Surrogate-model predictions

| Crystal | Symmetry | System | Functional | Result |
|---|---|---|---|---|
| sinoite (disilicon dinitride oxide) | - | defect pair of an indium-on-silicon substitution and a strontium-on-silicon substitution | estimated DFT-HSE06 | complex binding energy (energy released on pairing) for (In_Si-Sr_Si)′′′ from In_Si′ + Sr_Si′′ -1.23 eV |
| polar orthorhombic hafnium oxide | Pca2_1, no. 29 | defect pair of a nitrogen-on-oxygen substitution and an interstitial cobalt atom | ML-predicted DFT-HSE06 | complex binding energy (energy released on pairing) for (N_O-Co_i)× from N_O′ + Co_i• 0.58 eV |
| monoclinic HZO (HfZrO4) | Pc, no. 7 | defect pair of a lanthanum-on-hafnium substitution and a silicon-on-zirconium substitution, chemically ordered alloy | ML-DFT-HSE06 | complex binding energy (energy released on pairing) for (La_Hf-Si_Zr)•• from La_Hf• + Si_Zr• 0.66 eV |
| 4H-silicon carbide | - | defect pair of an aluminum-on-carbon substitution and an interstitial nitrogen atom | surrogate DFT-HSE06 | complex binding energy (energy released on pairing) for neutral defects 1.41 eV |
| α-alumina | - | defect pair of a beryllium-on-aluminum substitution and a beryllium-on-aluminum substitution | ML-estimated DFT-HSE06 | complex binding energy (energy released on pairing) for (Be_Al-Be_Al)′′ from Be_Al′ + Be_Al′ -0.5 eV |
| alpha-quartz silica | P3_221, no. 154 | defect pair of an interstitial potassium atom and an interstitial lithium atom | ML-estimated DFT-HSE06 | complex binding energy (energy released on pairing) for (K_i-Li_i)•• from K_i• + Li_i• -1.02 eV |
| wurtzite aluminum nitride | - | defect pair of a carbon-on-aluminum substitution and an interstitial nickel atom | ML-DFT-HSE06 | complex binding energy (energy released on pairing) for (C_Al-Ni_i)• from C_Al• + Ni_i× 1.59 eV |
| monoclinic IGZO (InGaZnO4) | P2/m, no. 10 | defect pair of a magnesium-on-gallium substitution and a tin-on-indium substitution, chemically ordered alloy | surrogate DFT-HSE06 | complex binding energy (energy released on pairing) for n-type limit, E_F = E_c 0.34 eV |
| β-gallium oxide | C2/m, no. 12 | defect pair of a barium-on-gallium substitution and an yttrium-on-gallium substitution | ML-estimated DFT-HSE06 | complex binding energy (energy released on pairing) for neutral defects 0.2 eV |
| monoclinic zirconia | - | defect pair of a cadmium-on-zirconium substitution and a nitrogen-on-oxygen substitution | estimated DFT-HSE06 | complex binding energy (energy released on pairing) for neutral defects 3.17 eV |
| hexagonal gallium nitride | - | defect pair of a beryllium-on-gallium substitution and a molybdenum-on-gallium substitution | ML-estimated DFT-HSE06 | complex binding energy (energy released on pairing) for (Be_Ga-Mo_Ga)′ from Be_Ga′ + Mo_Ga× 0.13 eV |
| diamond cubic silicon | Fd-3m, no. 227 | defect pair of substitutional bismuth and an interstitial lithium atom | surrogate DFT-HSE06 | complex binding energy (energy released on pairing) for neutral defects 0.18 eV |
| β-silicon nitride | - | defect pair of a strontium-on-silicon substitution and an interstitial lithium atom | ML-DFT-HSE06 | complex binding energy (energy released on pairing) for (Sr_Si-Li_i)•• from Sr_Si• + Li_i• 0.27 eV |